ML-DFT-r2SCAN gives melt-quenched amorphous Hf–W–O (22.3 at.% Hf, 8.3 at.% W and 69.4 at.% O) (remark: a learned potential made the glass) a zero-frequency dielectric constant of 16.